According to ML-HSE, a neutral vacant O site in AsGeLaO8Ti (P31, No. 144) (O-rich) has a formation energy E_f of 2.05 eV. At the ML-r2SCAN+rVV10 level, a neutral vacant Te site in AsTbTe (P4/nmm, No. 129) (Te-rich) shows a formation energy E_f of 1.54 eV. According to ML-r²SCAN, a neutral vacant Co site in CoF4Sr (I4/mcm, No. 140) (Co-rich) has a formation energy E_f of 4.17 eV. At the ML-r²SCAN level, a neutral Au vacancy in Ba2AuSi (R3m) (Au-rich) shows a formation energy E_f of 1.49 eV. According to ML-r²SCAN, a neutral vacant Mg site in BeMgSSe (Cm, No. 8) (Mg-rich) has a formation energy E_f of 5.44 eV. According to ML-r²SCAN, a neutral vacant Ge site in Ge3PdSr2 (Fmmm, No. 69) (Ge-rich) has a formation energy E_f of 1.98 eV. According to ML-r²SCAN, a neutral vacant S site in Fe2Ga2S5 (P21212, No. 18) (S-rich) has a formation energy E_f of 2.63 eV. According to ML-r2SCAN+rVV10, a neutral vacant Se site in AsSeZr (Immm, No. 71) (Se-rich) has a formation energy E_f of 3.06 eV. According to ML-r²SCAN, a neutral vacant Pt site in La4Pt3Te (P63/mmc, No. 194) (Pt-rich) has a formation energy E_f of 2.46 eV. According to ML-r²SCAN, a neutral Na vacancy in Na3BS3 (C2/c) (Na-rich) has a formation energy E_f of 3.15 eV. At the ML-r²SCAN level, a neutral Hf vacancy in HfNi2Rh (P4/mmm) (Hf-rich) shows a formation energy E_f of 5.11 eV. At the ML-r²SCAN level, a neutral Ba vacancy in BaSiB2Se6 (P1) (Ba-rich) shows a formation energy E_f of 7.03 eV. At the ML-r²SCAN level, a neutral vacant Pd site in P12Pd5Sr7 (P-43m, No. 215) (Pd-rich) shows a formation energy E_f of 1.52 eV. At the ML-r²SCAN level, a neutral vacant O site in C11H12OS2 (P-1, No. 2) (O-rich) shows a formation energy E_f of 2.59 eV. At the ML-r²SCAN level, a neutral vacant O site in B6Ge2O16Ra3 (P-1, No. 2) (O-rich) shows a formation energy E_f of 3.78 eV. According to ML-r²SCAN, a neutral vacant Au site in ordered Ba1.5Ca0.5LaIn3Au3 (I-4m2, No. 119) (Au-rich) has a formation energy E_f of 1.48 eV. At the ML-r²SCAN level, a neutral vacant Au site in Al2Au3Ba (Cmcm, No. 63) (Au-rich) shows a formation energy E_f of 1.38 eV. At the ML-r²SCAN level, a neutral O vacancy in SrNdBiO4 (P21/c) (O-rich) shows a formation energy E_f of 3.99 eV. According to ML-r2SCAN+rVV10, a neutral vacant Te site in Ba2Ca6Te9Yb (P-31m, No. 162) (Te-rich) has a formation energy E_f of 4.61 eV. According to ML-r²SCAN, a neutral vacant Zn site in CCaHfZn (Cmcm, No. 63) (Zn-rich) has a formation energy E_f of 1.33 eV. At the ML-r²SCAN level, a neutral vacant N site in GdN2Zr3 (P63/mmc, No. 194) (N-rich) shows a formation energy E_f of 4.08 eV. At the ML-r2SCAN+U level, a neutral vacant O site in Mn2MoO14P3Sr (P21/c, No. 14) (O-rich) shows a formation energy E_f of 3.08 eV. According to ML-r²SCAN, a neutral vacant O site in Ba2O4V (I4/mmm, No. 139) (O-rich) has a formation energy E_f of 4.46 eV. According to ML-r²SCAN, a neutral vacant O site in Ca2MgO3 (P21/m, No. 11) (O-rich) has a formation energy E_f of 7.10 eV.